amorphous Ge24Ti69Si7
functional: ML-r2SCAN+rVV10
remark: a learned potential made the glass
density: 4.99 g/cm³

non-crystalline Ge-Se-Sc-Sb (29 at.% Se, 23 at.% Sc and 19 at.% Sb, balance Ge)
functional: ML-r2SCAN+rVV10
remark: a learned potential made the glass
density: 4.93 g/cm³

a-Fe-B-Ti (15 at.% B and 11 at.% Ti, balance Fe)
functional: ML-r2SCAN
remark: a learned potential made the glass
density: 7.04 g/cm³

non-crystalline Se-Ge-S-Sb (27 at.% Ge, 23 at.% S and 6 at.% Sb, balance Se)
functional: ML-r2SCAN+rVV10
remark: a learned potential made the glass
density: 3.82 g/cm³

non-crystalline Se-Te-Ge (19 at.% Te and 18 at.% Ge, balance Se)
functional: ML-r2SCAN+rVV10
remark: a learned potential made the glass
density: 4.53 g/cm³

non-crystalline Se-Fe-Sn (33 at.% Fe and 10 at.% Sn, balance Se)
functional: ML-r2SCAN+rVV10
remark: a learned potential made the glass
density: 5.30 g/cm³

non-crystalline Ge-Se-Al (32 at.% Se and 31 at.% Al, balance Ge)
functional: ML-r2SCAN+rVV10
remark: a learned potential made the glass
density: 4.29 g/cm³

amorphous Ti47Al38Hf15 oxide
functional: ML-r2SCAN+rVV10
remark: a learned potential made the glass
density: 4.70 g/cm³

non-crystalline Ge-Si-Ta (25 at.% Si and 23 at.% Ta, balance Ge)
functional: ML-r2SCAN+rVV10
remark: a learned potential made the glass
density: 7.78 g/cm³

non-crystalline zirconium titanium silicon oxide (Zr₀.₄₅Ti₀.₃₂Si₀.₂₃O₂)
functional: ML-r2SCAN+rVV10
remark: a learned potential made the glass
density: 4.23 g/cm³

amorphous Hf67Nb33 oxide
functional: ML-r2SCAN+rVV10
remark: a learned potential made the glass
density: 7.66 g/cm³

non-crystalline Te-Se-Sb (28 at.% Se and 17 at.% Sb, balance Te)
functional: ML-r2SCAN+rVV10
remark: a learned potential made the glass
density: 5.54 g/cm³

amorphous Mg64Hf16Zr14Mo6 oxide
functional: ML-r2SCAN+rVV10
remark: a learned potential made the glass
density: 5.08 g/cm³

amorphous Mo84B12C4
functional: ML-r2SCAN
remark: a learned potential made the glass
density: 9.45 g/cm³

a-Fe-Hf-Co (28 at.% Hf and 18 at.% Co, balance Fe)
functional: ML-r2SCAN
remark: a learned potential made the glass
density: 10.62 g/cm³

non-crystalline SiWBON (16 at.% Si, 10.3 at.% W, 7 at.% B, 52.6 at.% O and 14 at.% N)
functional: ML-r2SCAN+rVV10
remark: a learned potential made the glass
density: 4.10 g/cm³

non-crystalline zinc lanthanum oxide (La/(Zn+La) = 0.45)
functional: ML-r2SCAN+rVV10
remark: a learned potential made the glass
density: 5.99 g/cm³

non-crystalline titanium tantalum germanium oxide (Ta/(Ti+Ta+Ge) = 0.3, Ge/(Ti+Ta+Ge) = 0.26)
functional: ML-r2SCAN+rVV10
remark: a learned potential made the glass
density: 5.20 g/cm³

non-crystalline Sb₇Te₃
functional: ML-r2SCAN+rVV10
remark: a learned potential made the glass
density: 6.09 g/cm³

amorphous Nb25S19Se56
functional: ML-r2SCAN+rVV10
remark: a learned potential made the glass
density: 4.36 g/cm³

amorphous Ge29Ag18P21Te32
functional: ML-r2SCAN+rVV10
remark: a learned potential made the glass
density: 5.79 g/cm³

amorphous Ge20Sb19Se39Te22
functional: ML-r2SCAN+rVV10
remark: a learned potential made the glass
density: 5.06 g/cm³

non-crystalline boron titanium oxide (Ti/(B+Ti) = 0.44)
functional: ML-r2SCAN+rVV10
remark: a learned potential made the glass
density: 2.86 g/cm³

amorphous Si55Hf25B11Na9 oxide
functional: ML-r2SCAN+rVV10
remark: a learned potential made the glass
density: 3.89 g/cm³